Estimated by a model fitted to DFT

* 3C-SiC, substitutional Pd on the C site next to a Si vacancy: ML-estimated hybrid DFT (HSE06) (remark: shallow levels aren't counted) (−1/0) level relative to the valence band maximum 1.52 eV
* monoclinic HfO$_2$ (#14), substitutional Li on the Hf site next to substitutional Nb on the Hf site: estimated hybrid DFT (HSE06) (remark: shallow levels aren't counted) (−3/−2) level relative to the valence band maximum 4.53 eV
* α-quartz SiO$_2$ (#154), antisite O on the Si sublattice next to the Li interstitial: ML-predicted hybrid DFT (HSE06) (remark: shallow levels aren't counted) (+1/+2) level relative to the valence band maximum 0.73 eV
* β-Ga$_2$O$_3$, antisite Ga on the O sublattice next to the vanadium interstitial: surrogate hybrid DFT (HSE06) (remark: shallow levels aren't counted) (+2/+3) level relative to the valence band maximum 1.9 eV
* alpha-Al2O3 (R-3c), Ti on Al's site next to interstitial F: ML-predicted hybrid DFT (HSE06) (remark: shallow levels aren't counted) (0/+1) level relative to the valence band maximum 1.08 eV
* h-BN (P63/mmc), Ge on B's site next to interstitial Na: ML-estimated hybrid DFT (HSE06) (remark: shallow levels aren't counted) (0/+1) level relative to the valence band maximum 2.12 eV